# Output of a DFT surrogate (not calculations)

At the ML-r2SCAN+rVV10 with HSE06 band edges level, the P3₁21 gallium arsenate (0001)/I-42d copper gallium sulfide (110) heterointerface shows a valence offset (film less substrate) of -3.19 eV.